Surrogate-model predictions

## film of TlInSe₂(100) [I4/mcm] on Zn₃Mo₂O₉(001) [P2₁/m]
ML-predicted r2SCAN+rVV10 results
work of separation W_sep: 0.9 J/m2

## film of IrO₂(100) [P4₂/mnm] on PrBr₃(101̄0) [P6₃/m]
ML-predicted r2SCAN+rVV10 results
remark: this method failed a lab check: work of separation
work of separation W_sep: 1.06 J/m2